Surrogate-model predictions

{"formula": "Pm-3n Nb3Ge(110) on Cmcm La3TaO7(100)", "xc": "surrogate r²SCAN+rVV10", "remark": "this method failed a lab check: work of separation", "work of separation (WoS) [J/m2]": 1.87}
{"formula": "I4/mcm Cr5B3(112) on I41/amd Mo2N(100)", "xc": "surrogate r²SCAN+rVV10", "work of separation (WoS) [J/m2]": 4.39}
{"formula": "film of ZrGe(110) (Pnma) on Mg(101̄0) (P6₃/mmc)", "xc": "surrogate r²SCAN+rVV10", "work of separation (WoS) [J/m2]": 1.56}
{"formula": "film of Pt₂Si(101) (I4/mmm) on SrH₂(100) (Pnma)", "xc": "surrogate r²SCAN+rVV10", "remark": "this method failed a lab check: work of separation", "work of separation (WoS) [J/m2]": 2.13}